Estimated by a model fitted to DFT

Formula, Method, Remark, Interfacial work of separation [J m⁻²]
fcc Pt(100) grown on anti-ThCr2Si2-type Gd2BiO2(101), ML-estimated r²SCAN+rVV10, -, 2.73
cubic V3Ge(111) grown on orthorhombic Cu2SnTe3(010), ML-estimated r²SCAN+rVV10, -, 2.5
Pt3Sn(111) on top of N-terminated tungsten carbide-structured TaN(10−12), ML-estimated r²SCAN+rVV10, "this method has passed no lab check, and failed one on pairs that react", 2.04
orthorhombic SrRuO3(010) grown on FeB-type ZrGe(010), ML-estimated r²SCAN+rVV10, -, 3.43